{"formula": "interface of AlSb with AlAsSb (Sb fraction 0.875) on GaSb(001)", "xc": "ML-HSE06 with spin–orbit coupling", "remark": "this method failed a lab check", "electron barrier from the first layer into the second [eV]": -0.04}
{"formula": "interface of In₀.₀₆₂₅Al₀.₆₈₇₅Ga₀.₂₅As₀.₇₅Sb₀.₂₅ with In₀.₇₅Al₀.₂₅As₀.₆₂₅P₀.₃₇₅ on InP(001)", "xc": "ML-HSE06 with spin–orbit coupling", "remark": "this method failed a lab check", "hole barrier from the first layer into the second [eV]": 0.23}
{"formula": "AlGaAg₂Se₄", "sg": "I4̄, tetragonal", "xc": "ML-r2SCAN and r2SCAN+rVV10", "static permittivity": 9.3}
{"formula": "a-TaSiLaOx (Ta:Si:La = 37:35:28)", "xc": "ML-r2SCAN", "remark": "a learned potential made the glass", "formation energy [eV/atom]": -3.19}